Estimated by a model fitted to DFT

Compound & Functional & Remark & Work of separation [J/m²] \\
\hline
Pnma HfSi(001) on P63mc ZnS(0001)A & ML-predicted r2SCAN+rVV10 & this method failed a lab check: work of separation & 1.44 \\